formula & symmetry & system & theory & heat capacity weighted anharmonic linewidth percent of frequency \\
\hline
Gd2Se2S & R-3m & absolute temperature 300 K & ML-r2SCAN+rVV10 & 1.95 \\
LiTlSe2 & I-42d & absolute temperature 300 K & ML-r2SCAN+rVV10 & 2.17 \\
Ba2YBiO5 & P21/c & absolute temperature 300 K & ML-r2SCAN+U & 4.17 \\
ZnCoGaO4 & Imma & absolute temperature 300 K & ML-r2SCAN+U & 0.76 \\
In24MoSi23O72 & C2 & absolute temperature 300 K & ML-r2SCAN meta-GGA & 2.66 \\
CsGd(SO4)2 & P63/mmc & absolute temperature 300 K & ML-r2SCAN meta-GGA & 4.34 \\
La2Mg2O3Se2 & P42/m & absolute temperature 300 K & ML-r2SCAN meta-GGA & 1.98 \\
SrAgSF & P4/nmm & absolute temperature 300 K & ML-r2SCAN meta-GGA & 6.89 \\
PdGeSe3 & C2/m & absolute temperature 300 K & ML-r2SCAN+rVV10 & 0.81 \\
ordered Sr4Ta0.25Nb0.75CoO8 & Cmmm & absolute temperature 300 K & ML-r2SCAN+U & 2.66 \\
Ge3As4O12 & I-43d & absolute temperature 300 K & ML-r2SCAN meta-GGA & 2.68 \\
InCe(PO4)2 & C2/m & absolute temperature 300 K & ML-r2SCAN+U & 2.05 \\